Values estimated by a neural network for known or invented materials (not first-principles results).

Task: estimate the ML-r2SCAN+U result for ZnCuSi$_2$O$_6$ [#1].
Answer: formation enthalpy -2.34 eV per atom